However they are worded, all statements below give machine-learned estimates of the named method's results, not calculations or measurements. Some random noise has been added.

ML-predicted HSE predicts the binding energy (positive if they attract) (between neutral defects) for an aluminum–platinum defect pair (Al$_{i}$–Pt$_{Si}$) in diamond cubic silicon to be 2.31 eV.
Checked the ML-predicted r²SCAN separation energy per unit area (after relaxation, impurity kept on the side that minimizes the energy) for the Pt (001)/ZnO (10-10) junction incorporating 8.4 atoms of carbon per square nanometre (remark: not checked against measurements) and got 1.08 J/m².
We consider F on Si's site next to interstitial Zr in diamond cubic Si (Fd-3m), for which the ML-predicted HSE binding energy (positive if they attract) (between neutral defects) is 2.4 eV.
Evaluating the work of separation (relaxed, with the impurity staying on whichever surface gives the lower energy) for NiSi2 (110) coated with TiN (001), with nitrogen impurities at 1.1e15 cm⁻² at the boundary (remark: not checked against measurements) with ML-predicted r²SCAN gives about 0.1 J/m².
Our ML-predicted HSE estimate of the association energy (energy released on pairing) for neutral defects for the Na<sub>i</sub>-Ga<sub>Ge</sub> complex in zinc-blende Si<sub>0.5</sub>Ge<sub>0.5</sub> (an ordered alloy) is 1.81 eV.
In the ML-predicted HSE description of the complex formed by interstitial nickel and interstitial gold in 2H-WS2, the binding energy (energy cost of separating the pair) for neutral defects is 0.3 eV.
The ML-predicted r²SCAN data give the interface segregation energy (lowest-energy interface site minus semiconductor bulk site) for one chlorine atom in an interstitial position at the interface that SiGe (100) forms with ZrGe2 (remark: an idealized interface) as -3.5 eV.
